Estimates, from a fitted model

Columns: ML-estimated bandgap [electron volts]; ML-estimated enthalpy of formation [eV per atom]; ML-estimated Debye temperature [K]; ML-estimated mean atomic volume [Å³]
Y1.2Bi0.8Se3 is 0.72 -1.35 211 26.9
Nb2Tl2.82K0.18CuSe12 is 0.90 -0.50 165 26.4
Cs3SbTe3 is 1.77 -0.95 105 47.7
Mg2Se3O8 is 4.90 -1.68 378 13.35
AgGa0.43In0.57Te2 is 1.12 -0.30 168 31.4
TlBi0.49Sb0.51S2 is 0.97 -0.36 168 26.5
TlBiAs2Se6 is 0.97 -0.23 161 26.5
Li0.9Cu1.1ZnSnS4 (space group I-4, no. 82) is 1.79 -0.81 317 20.4
Al4SnSe7 is 2.94 -0.95 228 26.0
SrP2·H2O is 2.14 -1.03 317 16.15
CdZnSi2P4 is 2.21 -0.35 407 20.0
NaTb0.9Gd0.1Te2 is 2.03 -1.49 190 31.7
Yb(SiS2)2 is 1.88 -1.25 285 21.9
BaErFeMnO5 is 1.69 -2.76 393 13.07
LiLaMg2H7 is 2.88 -0.43 544 10.44
K3Mg3Sb7O21 is 3.91 -1.99 419 14.11